Predictions of a model fitted to DFT for materials that may not exist (not simulated directly):

Compound; Symmetry; System; Functional; Remark; Result
amorphous Mg69Sb23Ta5Ti3 oxide; -; -; ML-r2SCAN; a learned potential made the glass; formation energy E_f -2.60 eV/atom
YZnAsO; P4/nmm, #129; point defect B_As; ML-DD-RSH-CAM; further charges may be stable; E(0/-1) - E_VBM 0.53 eV
KRbBa₆Ta₂S₆O₆; P1̄, #2; (11̄1) surface; ML-r2SCAN; -; surface energy 0.45 J/m^2
intermetallic Ir₄MgCu; I422, #97; -; ML-r2SCAN; -; bulk modulus B 253 GPa
MnAg6; Fm-3m; -; ML-r2SCAN; -; shear modulus μ 30.5 GPa
ScHfO₃F; P2₁/c, #14; -; ML-r2SCAN+rVV10 and HSE06; -; static ε_r 18.1
copper magnesium aluminum selenide (CuMg₂AlSe₄); I4̄2m, #121; point defect V_Cu, in the growth that favours it most; ML-r2SCAN+rVV10 with HSE06 band edges; further charges may be stable; formation energy with the Fermi level at midgap -0.04 eV
glassy Al₀.₂₈Te₀.₀₃S₀.₆₉; -; -; ML-r2SCAN+rVV10; a learned potential made the glass; Young's modulus of elasticity 28.4 GPa